Learned estimates of DFT results (not simulated directly)

[ML-r2SCAN+rVV10] monolayer Sb2Te3 on VN(100): work per unit area to rigidly separate the interface = 0.54 J/m²
[ML-r2SCAN+rVV10] Ni(111) on TaC(001) (rock salt structure) (remark: this method failed a lab check): separation work = 3.42 J/m²
[ML-r²SCAN] MoSn2O4 in P42/mbc, #135, neutral oxygen monovacancy (VO), O-rich: formation enthalpy = 4.25 eV
[ML-r2SCAN with HSE06 band edges] NbPt2/BeTe(001) contact (remark: this method failed a lab check): barrier height ΦBn = 2.09 eV
[ML-r2SCAN+rVV10 with HSE06 band edges] MgCdS2 in P3m1, interstitial S (remark: further charges may be stable): (+/0) level relative to the valence band maximum = 0.60 eV
[ML-r2SCAN+rVV10] non-crystalline Sn0.49Ga0.28In0.14Zn0.09O1.7 (remark: a learned potential made the glass): Young's modulus E = 124 GPa
[ML-r²SCAN] La4Y2Mg3Sn6 in R3, #146: E_f = -0.77 eV atom⁻¹
[ML-r²SCAN] LaYGa12Co8 in Pmm2, #25: incompressibility = 116 GPa